Neural-network predictions for materials that may not exist (not simulated directly).

ML-HSE06 run on K3Bi2NpS6 (space group C2/m), (001) surface, from the bulk band edges finished: ionization potential = 3.0 eV
ML-HSE06 run on (0001)-oriented Ca2In2S5 surface (space group P-3m1), from the bulk band edges finished: ionization potential = 6.1 eV
ML-HSE06 run on LuNbO4 (space group C2/m), (111) surface, from the bulk band edges finished: ionization potential = 7.9 eV
ML-HSE06 run on (101)-oriented InGa2AlO6 surface (space group P2/m), from the bulk band edges finished: ionization potential = 8.4 eV
ML-r²SCAN run on (001)-oriented Nd4N2O2S surface (space group C2/m), from the bulk band edges (remark: 4f levels left out) finished: ionization potential = 4.7 eV
ML-r2SCAN+rVV10 run on RbLi3Mn4Br3F9 (space group Pnma), (001) surface, from the bulk band edges finished: ionization potential = 5.7 eV
ML-r²SCAN run on (112)-oriented Ca2GaNbO6 surface (space group I4/m), from the bulk band edges finished: ionization potential = 7.2 eV
ML-HSE06 run on (120)-oriented SnReO4Cl surface (space group Pmn2_1), from the bulk band edges finished: ionization potential = 7.7 eV
ML-HSE06 run on Sr2AgCl6 (space group P21/c), (102) surface, from the bulk band edges finished: ionization potential = 7.8 eV
ML-HSE06 run on (010)-oriented CaGaAlS4 surface (space group Cmmm), from the bulk band edges finished: ionization potential = 6.4 eV
ML-r2SCAN+rVV10 run on LiEuBr3 (space group Pnma), (100) surface, from the bulk band edges finished: ionization potential = 4.2 eV
ML-r2SCAN+U run on (010)-oriented CaMoO3 surface (space group Cmcm), from the bulk band edges finished: ionization potential = 3.1 eV